Surrogate-model predictions

ML-estimated r²SCAN+rVV10 run on ζ-Fe2N-type ditungsten carbide (111) covered by hexagonal lanthanum(0001) finished: ideal work of separation = 3.35 J/m^2
ML-estimated r²SCAN+rVV10 run on Pnnm CaBr2(100) on F-43m LuNiSb(100) finished: ideal work of separation = 0.9 J/m^2
ML-estimated r²SCAN+rVV10 run on cubic Mg3NF3(100) covered by rhombohedral RbSmS2(0001) finished: ideal work of separation = 0.25 J/m^2
ML-estimated r²SCAN+rVV10 run on Pm-3m CsPbF3(100) on R-3m Ba3P2O8(0001) finished: ideal work of separation = 0.58 J/m^2
ML-estimated r²SCAN+rVV10 run on orthorhombic lanthanum gallate (001) covered by hexagonal Pm(0001) (remark: this method failed a lab check: work of separation) finished: ideal work of separation = 2.12 J/m^2
ML-estimated r²SCAN+rVV10 run on orthorhombic magnesium germanium nitride (010) covered by orthorhombic Pd2B(110) (remark: this method failed a lab check: work of separation) finished: ideal work of separation = 1.44 J/m^2
ML-estimated r²SCAN+rVV10 run on face-centered cubic rhodium(110) covered by cubic Ir3Ge7(110) finished: ideal work of separation = 4.36 J/m^2
ML-estimated r²SCAN+rVV10 run on cubic yttrium monoselenide (100) covered by cubic tantalum nitride (100) finished: ideal work of separation = 1.22 J/m^2
ML-estimated r²SCAN+rVV10 run on I-42d AgInS2(101) on P63/mmc InGaO3(0001) finished: ideal work of separation = 0.88 J/m^2
ML-estimated r²SCAN+rVV10 run on hexagonal rhenium(0001) covered by tetragonal dizirconium silicide (101) finished: ideal work of separation = 4.01 J/m^2
ML-estimated r²SCAN+rVV10 run on tetragonal manganese(II) fluoride (110) covered by cubic ZrRu(110) (remark: this method failed a lab check: work of separation) finished: ideal work of separation = 1.93 J/m^2
ML-estimated r²SCAN+rVV10 run on layered perovskite Ca3Ti2O7(100) covered by cubic lanthanum phosphide (100) finished: ideal work of separation = 0.66 J/m^2